Calculated results with some random noise added

Compound & Symmetry & System & Theory & Remark & Result \\
\hline
HfO2 & Pca2_1, #29 & Mg_Hf–Ti_Hf complex & approximate HSE06 & the host may rearrange around Mg_Hf–Ti_Hf(0) & (0/-2) thermodynamic transition level above the valence band edge 1.38 eV \\
monoclinic Ga2O3 & - & V_O–H_i complex & approximate HSE06 & - & binding energy E_b (Fermi level at the host's own trapped hole's level, isolated defects minus complex) -0.53 eV \\
4H-SiC & P63mc & O on C's site next to P on Si's site & approximate HSE06 & - & binding energy E_b (O_C•• + P_Si• ⇌ (O_C-P_Si)•••, isolated defects minus complex) -1.59 eV \\
AlN & - & S_N–Y_Al complex & approximate HSE06 & - & binding energy E_b (Fermi energy at the conduction band edge, isolated defects minus complex) -0.45 eV \\
HfZrO4 & Pc & F on O's site next to Si on Hf's site, an ordered alloy & approximate HSE06 & some electrons of F_O–Si_Hf(-3) may be the host's own; some electrons of F_O–Si_Hf(-5) may be the host's own; F_O–Si_Hf(-5) may not be converged & (-3/-5) thermodynamic transition level above the valence band edge 4.95 eV \\
alpha-quartz SiO2 & P3221 & S on O's site next to interstitial O & approximate HSE06 & - & binding energy E_b (S_O× + O_i′′ ⇌ (S_O-O_i)′′, isolated defects minus complex) 1.19 eV \\